Rough figures, taken from calculations and perturbed at random

{"compound": "LaAlO3", "system": "vacancy-mediated F_O (V_O partner) with charge +1, rhombohedral", "method": "approximate r2SCAN", "remark": "At the highest saddle the closed shell isn't the lowest electronic state", "migration barrier (in all three dimensions) [eV]": 3.26}
{"compound": "β-Si3N4", "system": "Si at a site normally held by N and Si at a site normally held by N on neighbouring sites", "method": "approximate HSE06", "thermodynamic +2/0 level above the valence band [eV]": 1.63}